Approximate values from a learned model for known or invented materials (not calculations).

Calculations on the point defect H_i in olivine Mn2GeS4 with ML-r²SCAN with HSE06 band edges (remark: further charges may be stable) yield a transition level below conduction band (+1/0) of 0.82 eV.
Calculations on tetragonal yttrium manganese silicide (Y4Mn4Si7) (I4/mmm) with ML-r²SCAN yield a largest atomic moment of 3.04 μB.